Machine-learning estimates, not calculations

## Si(100) (Fd-3m) deposited on Cu2HgSiTe4(001) (I-42m)
ML-predicted r2SCAN+rVV10 results
work of separation: 1.16 J/m2

## Zr3AlN(021) (Cmcm) deposited on Pd3B(010) (Pnma)
ML-predicted r2SCAN+rVV10 results
work of separation: 4.02 J/m2

## YPd3(100) (Pm-3m) deposited on CdS(110) (F-43m)
ML-predicted r2SCAN+rVV10 results
remark: this method failed a lab check: work of separation
work of separation: 1.84 J/m2

## Ce(001)–rock salt-type NbC(001) interface
ML-predicted r2SCAN+rVV10 results
remark: this method has passed no lab check, and failed one on pairs that react
work of separation: 2.37 J/m2

## Au(111) (Fm-3m) deposited on BiI3(01-12) (R-3)
ML-predicted r2SCAN+rVV10 results
remark: this method failed a lab check: work of separation
work of separation: 0.57 J/m2

## Im-3m W(110) on P-3m1 CaMg2Bi2(0001)
ML-predicted r2SCAN+rVV10 results
remark: this method failed a lab check: work of separation
work of separation: 1.97 J/m2

## PbSe(100) (Fm-3m) deposited on KAlF4(001) (P4/mbm)
ML-predicted r2SCAN+rVV10 results
work of separation: 0.17 J/m2

## Cr3Si(110) (Pm-3n) deposited on HfO2(100) (P4_2/nmc)
ML-predicted r2SCAN+rVV10 results
remark: this method failed a lab check: work of separation
work of separation: 3.01 J/m2

## P21/c MoO2(100) on P-3m1 PdTe2(0001)
ML-predicted r2SCAN+rVV10 results
work of separation: 0.64 J/m2

## Fe3Al(100) (Fm-3m) deposited on Ca2Nb2O7(110) (Fd-3m)
ML-predicted r2SCAN+rVV10 results
remark: this method failed a lab check: work of separation
work of separation: 1.22 J/m2

## P63/mmc PtSb(10-10) on P63/mmc SrCuAs(10-12)
ML-predicted r2SCAN+rVV10 results
remark: this method failed a lab check: work of separation
work of separation: 1.24 J/m2

## Ru(0001) on YF3(111) (β-YF3 structure)
ML-predicted r2SCAN+rVV10 results
remark: this method failed a lab check: a work of adhesion's change between two substrates
work of separation: 0.71 J/m2

## LiNbO2(0001) (P6_3/mmc) deposited on RbO(011) (Immm)
ML-predicted r2SCAN+rVV10 results
work of separation: 1.06 J/m2

## Im-3m Mo(110) on Fm-3m CaTe(100)
ML-predicted r2SCAN+rVV10 results
remark: this method failed a lab check: work of separation
work of separation: 1.43 J/m2

## Y2BiO2(103) (I4/mmm) deposited on BaMg2As2(0001) (P-3m1)
ML-predicted r2SCAN+rVV10 results
remark: this method failed a lab check: work of separation
work of separation: 1.04 J/m2

## YSi2(10-11) (P6/mmm) deposited on MgO(100) (Fm-3m)
ML-predicted r2SCAN+rVV10 results
remark: this method failed a lab check: work of separation
work of separation: 0.45 J/m2

## MnAl(001) (P4/mmm) deposited on Co(111) (Fm-3m)
ML-predicted r2SCAN+rVV10 results
work of separation: 4.53 J/m2

## PdCu3(100) (Pm-3m) deposited on Ca3Ti2O7(100) (Cmc2_1)
ML-predicted r2SCAN+rVV10 results
remark: this method failed a lab check: work of separation
work of separation: 1.12 J/m2

## Li2ZrF6(10-10) (P-31m) deposited on BeS(110) (F-43m)
ML-predicted r2SCAN+rVV10 results
work of separation: 0.28 J/m2

## Pm-3m SrTl(111) on P21/c MoO2(100)
ML-predicted r2SCAN+rVV10 results
work of separation: 1.55 J/m2

## Pnma NiGe(001) on I-42m NiSi3P4(100)
ML-predicted r2SCAN+rVV10 results
remark: this method failed a lab check: work of separation
work of separation: 2.02 J/m2

## Ti2GaN(0001) (P6_3/mmc) deposited on ZnSiN2(100) (Pna2_1)
ML-predicted r2SCAN+rVV10 results
remark: this method failed a lab check: work of separation
work of separation: 4.08 J/m2

## Li(110)–BN(110) (zinc blende type) interface
ML-predicted r2SCAN+rVV10 results
remark: this method failed its lab check
work of separation: 1.46 J/m2

## P-6m2 MoC(10-10) on P6/mmm TiB2(10-11)
ML-predicted r2SCAN+rVV10 results
work of separation: 4.3 J/m2

## Li2ZrF6(10-10) (P-31m) deposited on Ca3SnO(100) (Pm-3m)
ML-predicted r2SCAN+rVV10 results
work of separation: 0.69 J/m2

## P4/mmm FePt(001) on C2/m Nb2Se(100)
ML-predicted r2SCAN+rVV10 results
work of separation: 3.42 J/m2

## Ta(110) (Im-3m) deposited on Pt3Si(11-1) (C2/m)
ML-predicted r2SCAN+rVV10 results
work of separation: 5.19 J/m2

## CaTi2O4(001) (Cmcm) deposited on LaPb3(110) (Pm-3m)
ML-predicted r2SCAN+rVV10 results
work of separation: 1.27 J/m2

## P4/mmm NbRu(101) on Cmcm SnSe(111)
ML-predicted r2SCAN+rVV10 results
remark: this method failed a lab check: work of separation
work of separation: 2.54 J/m2

## P6/mmm LaZn5(10-10) on P-6m2 MoP(10-11)
ML-predicted r2SCAN+rVV10 results
work of separation: 3.17 J/m2

## Nb2O5(100) (C2/c) deposited on SiO2(101) (P4_12_12)
ML-predicted r2SCAN+rVV10 results
work of separation: 2.63 J/m2

## Fm-3m Co(100) on R-3c Ga2O3(0001)
ML-predicted r2SCAN+rVV10 results
remark: this method failed a lab check: work of separation
work of separation: 1.6 J/m2